| Formula | Symmetry | Method | Elastic constant C66 [GPa] |
|---|---|---|---|
| Ce6Al15Fe23Ge2 | #3 | ML-r2SCAN | 62.0 |
| SbInS | #12 | ML-r²SCAN+rVV10 | 11.7 |
| Au12PtIn3 | P4/mmm | ML-r2SCAN | 23.1 |
| HfV3N4 | #25 | ML-r2SCAN | 206.3 |